Estimates, from a fitted model

ML-estimated modulus of compression [GPa]:
Sr0.75Ba0.25O: 90
SnNi2: 160
CuGeO4: 39
Ni4SiC4: 190
NaAg2Sb: 44
BiLi2F5: 46
Fe1.5Mg0.5SiO4: 140
Rb0.4Cs0.6MnF4: 30
TmB6As4: 120
As4W: 120
ErCu7.39Ga4.61: 120
Fe2.91Mn0.09Ge: 140
CoEu3O5: 140
Lu2CuTe0.05Se3.95: 66
LiAl0.06Si3Ga0.94O8: 80
NdMgKO3: 90
W3Zn2N: 250
BaCuO2: 90
ordered ZrSi0.5Sn0.5: 120
Fe7ScO12: 210
CuV2Ba3Se9: 37
K1.19Na0.81MgTi2O6: 80
NiAl2: 120
Sn2Ni2NbZr: 140
Mn0.6Mg0.4O3Sc: 190
Ru5Sb6: 140
Pr3KI4O7: 58
Al2K2As3: 32
EuO2H2: 42
LaZnO3: 140
PdNbMo: 220
AlCr2N: 150